Approximate values from a learned model (not calculations).

compound; symmetry; case; functional; remark; result
Mn6NbSnCl2O13; Cc; -; ML-r2SCAN+U; -; effective mass (holes) 9.1 mₑ
Mn3Fe4CoB8; Cm; -; ML-r2SCAN; -; modulus of rigidity 164 GPa
AgBi7W3SeO22; P4/nmm; -; ML-r2SCAN+rVV10; -; effective mass (holes) 4.0 mₑ
Ca2HfTiSi2O10; P-1; at 300 K; ML-r2SCAN; -; κ_L (isotopically pure) 3.3 W/mK
Fr2HfSn3W3O15; P21212; -; ML-r2SCAN; -; estimated energy band gap 2.69 eV
Sr3ZnN2O9; P-3m1; -; ML-HSE06; -; ΔE_f -1.57 eV atom⁻¹
non-crystalline AlLaZrHfON (21.1 at.% Al, 12.6 at.% La, 8.5 at.% Zr, 2.7 at.% Hf, 19.9 at.% O and 35.3 at.% N); -; -; ML-r2SCAN+rVV10; a learned potential made the glass; energy of formation -2.18 eV atom⁻¹
YSc3Tc8; P3m1; (10-11) surface plane; ML-r2SCAN; -; workfunction 3.22 eV
Hf5Sn3 deposited on AlGaAs2(001); -; -; ML-r2SCAN; -; interface energy 0.16 J m-2
SiO2(100) [P41212] deposited on GdAlO3(001), lattice match 3; -; -; ML-r2SCAN+rVV10; this method failed a lab check; interface separation energy 3.22 J m-2
SrIn2As2O7; R32; -; ML-r2SCAN; -; ΔE_f -1.80 eV atom⁻¹
non-crystalline silicon sodium aluminum oxide (Na/(Si+Na+Al) = 0.2, Al/(Si+Na+Al) = 0.14); -; -; ML-r2SCAN+rVV10; a learned potential made the glass; modulus of elasticity in tension 61 GPa